Learned estimates of DFT results for real and hypothetical materials:

When Sn on In's site in Ba3In2O6 in I4/mmm is calculated with ML-HSE (remark: further charges may be stable), the trap level E_t − E_v (+/0) is 2.09 eV.
We ran ML-r²SCAN with hybrid band edges on an a-Ga2Ge2O7/3C-SiC stack (remark: a learned potential made the glass; this method failed a lab check) and found that its conduction band offset (Ga2Ge2O7 relative to 3C-SiC) is 0.16 eV.
When melt-quenched amorphous SiLaCaON (23.8 at.% Si, 7.6 at.% La, 6.4 at.% Ca, 56 at.% O and 6.2 at.% N) is calculated with ML-r²SCAN with HSE06's shift (remark: a learned potential made the glass; this method failed a lab check), the predicted Tauc gap is 5.67 eV.
We ran ML-HSE06 + SOC on the AlSb/Ge interface grown on In0.84Al0.16As(001) (remark: this method failed a lab check) and found that its ΔE_v (AlSb relative to Ge) is -0.51 eV.
We ran ML-r²SCAN+D3 on melt-quenched amorphous Te-Ge-Se-Ga (32 at.% Ge, 24 at.% Se and 5 at.% Ga, balance Te) (remark: a learned potential made the glass) and found that its predicted bandgap without tail states is 1.09 eV.
We ran ML-r²SCAN on monoclinic Fe2Ca3Ge4O14 in C2, no. 5 and found that its high-frequency dielectric constant ε_∞ is 3.82.
When orthorhombic NpCuTlS3 in Cmcm, no. 63 is calculated with ML-r²SCAN, the total (electronic + ionic) dielectric constant is 19.9.
When cubic Fe9V7Sb8(100) in F-43m, no. 216 is calculated with an ML model of the study of adsorption in HSE06 (starting from r²SCAN's structures), the O adsorption energy (HSE06) is -1.35 eV.
When orthorhombic GaGeN in Imm2, no. 44 is calculated with ML-r²SCAN+rVV10, the formation energy is -0.18 eV atom⁻¹.
We ran ML-r²SCAN+rVV10 with HSE06 band edges on the orthorhombic BaZnOS(010)/tetragonal Zr3GeO8(001) interface and found that its ΔE_v (BaZnOS relative to Zr3GeO8) is 2.00 eV.
When an a-Ti0.7Hf0.3O1.71N0.19/GaN stack is calculated with ML-r²SCAN with hybrid band edges (remark: a learned potential made the glass; this method failed a lab check), the conduction band offset (Ti0.7Hf0.3O1.71N0.19 relative to GaN) is 0.59 eV.
We ran ML-r²SCAN on amorphous Co74Nb15Al11 oxide (remark: a learned potential made the glass) and found that its static relative permittivity ε_r is 14.8.
When the (001) surface of Ba2Al4Ga7CoRh6 in P4mm is calculated with ML-r²SCAN, the WF is 1.70 eV.
When CsHfAuBr5 in Pna21 is calculated with ML-r²SCAN+rVV10 (remark: without LO-TO splitting), the highest optical phonon frequency at Γ is 233 cm^-1.
We ran ML-r²SCAN+rVV10 on trigonal MgRbSbCl6 in P312, no. 149 and found that its hole effective mass is 14.1 m₀.
When the CoSi2(110)/ML GeS junction is calculated with ML-r²SCAN+rVV10, the work of separation without relaxation is 1.81 J m⁻².